ZrTiVO6 (space group P2_1, no. 4); ML-r2SCAN+U; bulk modulus B: 211 GPa
Ti15Sn8SiO48 (space group C2, no. 5); ML-DFT (r2SCAN); E_form: -2.80 eV/atom
(10-12)-oriented MgY2Te3 surface (space group P-3m1, no. 164); ML-r2SCAN+rVV10; E_vac − EF: 3.05 eV
Nb2Se(100) grown on TiSb2(110); ML-r2SCAN+rVV10 (remark: this method failed a lab check); separation work: 1.67 J m⁻²
glassy germanium-silicon-arsenic-sulfur (30 at.% Ge, 13 at.% Si, 24 at.% As and 33 at.% S); an ML model of a learned potential; density (d): 3.45 g cm⁻³
Ca3BAs2N (space group Immm, no. 71); ML-hybrid DFT (HSE06); predicted bandgap energy: 1.22 eV
Nb12RuAl3 (space group Pmmm); ML-DFT (r2SCAN); bare plasma frequency ωpl: 2.95 eV
InP(001)–Hf2Ga3 interface; ML-DFT (r2SCAN); energy per unit interface area: 0.35 J m⁻²